Output of a DFT surrogate for real and hypothetical materials.

We ran ML-r2SCAN+rVV10 on AuHfZrTe3 (P21/m, #11) and found that its modulus of rigidity is 29.8 GPa.